ML estimates for possibly hypothetical materials.

When the cubic La (111)/Ga₂Te₅ (121) interface is calculated with ML-r2SCAN+rVV10 with HSE06 band edges (remark: this method failed a lab check), the E_c − E_F at the interface is 0.53 eV.
When CaLa2S4 [I-4m2] is calculated with ML-r2SCAN+rVV10, the incompressibility is 70 GPa.